Output of a DFT surrogate for possibly hypothetical materials (not first-principles results):

[ML-DFT-r2SCAN] intermetallic Pd13Zn2 [C2/c, monoclinic]: R at λ = 633 nm = 69.0 %
[ML-DFT-r2SCAN] Ca6Nb2In3Co7 [Im-3]: average speed of sound = 2.71 km s⁻¹
[ML-r2SCAN+rVV10] CuNbCO5 [Pbca, orthorhombic]: site magnetic moment (max.) = 0.58 μB
[ML-DFT-r2SCAN] Tl3RhO6 [R-3]: DOS(EF) = 0.064 per eV per atom